# Approximate values from a learned model for real and hypothetical materials (not calculations)

ML-r2SCAN run on triclinic AuBiGd2O6 in P-1, No. 2, one gold and one gadolinium atom with their lattice sites swapped, charge: 0 finished: formation energy of a pair of neighbouring anti-site defects = 1.97 eV
ML-HSE06 run on YB3O6 in Ia-3, Si on B's site (remark: further charges may be stable) finished: (+1/0) thermodynamic transition level above the valence band edge = 4.50 eV
ML-r2SCAN run on rhombohedral O12PbTl2U3 in R-3m, No. 166 finished: CBM effective mass = 17.8 mₑ
ML-r2SCAN+U run on orthorhombic F18Mn6O in Pnma, No. 62 finished: bulk modulus B = 34.9 GPa
ML-r2SCAN run on orthorhombic AlO8RuSr4 in Cmmm, No. 65 finished: optical dielectric constant = 4.80
ML-r2SCAN run on rhombohedral AlBiSe3 in R-3, No. 148 finished: formation enthalpy = -0.63 eV per atom
ML-r2SCAN+rVV10 run on film of P4_2/mnm MgF2(110) on Pnma Ni2Ge(100) (remark: this method failed a lab check) finished: ideal work of separation (W_sep) = 0.60 J/m²
ML-r2SCAN with HSE06 band edges run on tetragonal Mg3O2Se in P4/mmm, No. 123, As_Se, at the chemical potential limit most favorable to the defect (remark: further charges may be stable) finished: E_form (EF at midgap) = 0.51 eV
ML-r2SCAN run on Nb3Pd electrode on a-ZrO2 (remark: a learned potential made the glass; this method failed a lab check) finished: WF_eff = 3.99 eV
ML-r2SCAN with HSE06 band edges run on monoclinic O2TeZn3 in Cc, No. 9, Ir_Zn, at the chemical potential limit most favorable to the defect (remark: further charges may be stable) finished: E_form (EF at midgap) = 2.56 eV
ML-r2SCAN run on Gd3HfO5N in Cmc21, (010) surface finished: surface energy = 1.25 J/m²
ML-r2SCAN run on CsAgGe2F6 in Pa-3, (100) surface finished: ionization potential (IP) = 6.20 eV